{"formula": "Au₂CuIn", "sg": "P4/mmm", "xc": "ML-r2SCAN", "ρλ product along the least favorable axis [×10⁻¹⁶ Ω m²]": 10}
{"formula": "Y₆Zr₃Co₆Pt₂", "sg": "P4/m", "xc": "ML-r2SCAN", "ρλ product along the least favorable axis [×10⁻¹⁶ Ω m²]": 43}
{"formula": "Re₆Mn₂₃", "sg": "P321", "xc": "ML-r2SCAN", "ρλ product along the least favorable axis [×10⁻¹⁶ Ω m²]": 61}
{"formula": "TaFeSi", "sg": "Imma", "xc": "ML-r2SCAN", "ρλ product along the least favorable axis [×10⁻¹⁶ Ω m²]": 28}
{"formula": "Sc₂Ti₂C₃", "sg": "C2/m", "xc": "ML-r2SCAN", "ρλ product along the least favorable axis [×10⁻¹⁶ Ω m²]": 42}
{"formula": "Co₃Rh₃Ge₂Si", "sg": "P-62m", "xc": "ML-r2SCAN", "ρλ product along the least favorable axis [×10⁻¹⁶ Ω m²]": 31}
{"formula": "La2Ag4Zn3Pd", "sg": "P21/c", "xc": "ML-r2SCAN", "ρλ product along the least favorable axis [×10⁻¹⁶ Ω m²]": 24}
{"formula": "Pd₃BiTe", "sg": "R3", "xc": "ML-r2SCAN", "ρλ product along the least favorable axis [×10⁻¹⁶ Ω m²]": 23}
{"formula": "La₂Mg₆Nb₂In₃Co₃", "sg": "R-3m", "xc": "ML-r2SCAN", "ρλ product along the least favorable axis [×10⁻¹⁶ Ω m²]": 46}
{"formula": "ScCrS", "sg": "P-62m", "xc": "ML-r2SCAN", "ρλ product along the least favorable axis [×10⁻¹⁶ Ω m²]": 79}
{"formula": "MgPdNi₂O", "sg": "P4/mmm", "xc": "ML-r2SCAN", "ρλ product along the least favorable axis [×10⁻¹⁶ Ω m²]": 40}
{"formula": "Ca₂C", "sg": "P6₃/mmc", "xc": "ML-r2SCAN", "ρλ product along the least favorable axis [×10⁻¹⁶ Ω m²]": 33}